Crystal & Symmetry & System & Functional & Remark & Result \\
\hline
ordered Ba$_{0.75}$Sr$_{0.25}$O & Cmmm & substitutional La on the Sr site (La$_\text{Sr}$), in the growth environment that most promotes this defect & ML-r²SCAN with HSE06 band edges & further charges may be stable & E$_{form}$ (E$_F$ at midgap) -1.82 eV \\
ZnAsP & C2 & - & ML-r²SCAN+rVV10 & - & bulk elastic modulus 65 GPa \\
amorphous In0.8Mg0.2O1.4 on GaN & - & - & ML-r²SCAN with hybrid band edges & a learned potential made the glass; this method failed a lab check & conduction band lineup (In$_{0.8}$Mg$_{0.2}$O$_{1.4}$ measured from GaN) -1.44 eV \\
YNi$_2$Si$_2$ & P4/nmm & - & ML-r²SCAN & - & E$_f$ -0.87 eV per atom \\
Ti$_2$Pd$_3$ contact to AlGaN$_2$ (000$\bar{1}$) & - & - & ML-r²SCAN & - & energy per unit interface area 0.59 J/m^2 \\
Ag & - & dilute P solute & ML-r²SCAN & - & ΔH$_{sol}$ (elemental solute reference) 0.77 eV \\
Ag$_3$SnF$_7$ & Imma & - & ML-r²SCAN+rVV10 & - & elastic shear modulus 11.2 GPa \\
KVHBP$_2$O$_9$ & P$\bar{1}$ & - & ML-r²SCAN+U & without LO-TO splitting & highest Γ-point phonon frequency 2577 1/cm \\
In (101) on Ca-terminated CaSnO$_3$ (010) & - & - & ML-r²SCAN+rVV10 with HSE06 band edges & - & barrier height Φ$_{Bn}$ 0.37 eV \\
Ti2CuZn3 & Fmmm & - & ML-r²SCAN & - & ω$_p$ 3.45 eV \\
Be$_4$PoTe$_3$ & P$\bar{4}$3m & - & ML-r²SCAN and r²SCAN+rVV10 & - & electronic dielectric constant 7.48 \\
Sr6Mn5O15 & P1 & - & ML-r²SCAN+U and HSE06 & - & total (electronic + ionic) dielectric constant 18.2 \\
α-GaF$_3$ (01$\bar{1}$2) covered by CsCl-type TiTc (100) & - & - & ML-r²SCAN+rVV10 with HSE06 band edges & this method failed a lab check & barrier height Φ$_{Bn}$ 1.13 eV \\
Cu7Al & Fm-3m & Al and Cu on each other's sites, charge: 0 & ML-r²SCAN & - & energy cost of swapping two nearby atoms 0.02 eV \\
Sc$_2$SiSe & I4$_1$/amd & - & ML-r²SCAN+D4 & - & elastic shear modulus 54 GPa \\
amorphous Y45Si28La27 oxide & - & - & an ML model of a learned potential & - & specific mass 4.88 g/cm^3 \\